SrGeO<sub>3</sub>/AgNb<sub>0.75</sub>Sb<sub>0.25</sub>O<sub>3</sub> heterojunction (substrate: LaAl<sub>0.5</sub>Sc<sub>0.5</sub>O<sub>3</sub>(001))
functional: an ML model of a dielectric-dependent hybrid with spin–orbit coupling
remark: this method failed a lab check
barrier height for holes going from SrGeO<sub>3</sub> to AgNb<sub>0.75</sub>Sb<sub>0.25</sub>O<sub>3</sub>: -0.41 eV

Pbam PbZrO3(001) on Fddd RuGa2(111)
functional: ML-r2SCAN+rVV10
remark: this method failed a lab check
work of separation: 1.51 J m-2